Estimates, from a fitted model

Columns: ML-estimated band gap [eV]; ML-estimated electronic permittivity; ML-estimated thermal conductivity k [W/(cm K)]; ML-estimated highest optical phonon frequency [cm⁻¹]; ML-estimated characteristic Debye temperature [K]
Hf2CoH2N4 is 1.89 6.7 0.0422 1977 423
CsPbI2.1Br0.9 is 1.96 4.90 0.00237 124 108
Ca0.05Mg0.95F2 (P42/mnm) is 12.19 1.88 0.133 530 604
MoN3Y is 1.75 7.4 0.077 941 421
Cs2AgBi0.79Sb0.21Br6 is 2.14 4.85 0.00342 184 137
Ti8In4Bi2O25 is 3.06 5.7 0.0194 806 478
Ba4Ni2Ag6GeS10 is 1.36 6.2 0.00486 393 219
K2Si0.5Ge0.5B4O9 is 5.94 2.37 0.0240 1426 489
CrAuSF (P4/nmm) is 1.45 7.5 0.0346 483 218
TiNbCoO6 is 1.87 6.0 0.0281 861 588
Ba3.8Mg0.2InAgSe6 is 2.27 5.8 0.0058 232 198
DyCr0.85Rh0.15O4 is 1.35 4.75 0.0346 856 413
KTaSiS5 is 1.98 5.9 0.0113 613 234
BaNa2O2 is 4.38 3.25 0.0349 345 375
InAgSe1.2S0.8 is 1.52 6.8 0.0068 319 180
Ag0.15Pb1.2In0.8S3 is 1.55 8.6 0.0080 339 192